Estimated by a model fitted to DFT

Formula, Functional, Remark, Interface separation energy [J m⁻²]
V3B2(100) [P4/mbm] on a ZnPdF6(01-12) [R-3] substrate, ML-r2SCAN+rVV10, this method failed a lab check: work of separation, 5.2